Estimated by a model fitted to DFT

Calculations on rubidium manganese fluoride (100) (Pm-3m) on an AlInAs2(100) (P-4m2) [zincblende (110)] substrate with estimated r2SCAN+rVV10 yield a work of separation of 1.1 J/m².

Calculations on niobium-tin(111) (Pm-3n) on a magnesium chloride (0001) (P-3m1) substrate with estimated r2SCAN+rVV10 (remark: this method failed a lab check: work of separation) yield a work of separation of 0.4 J/m².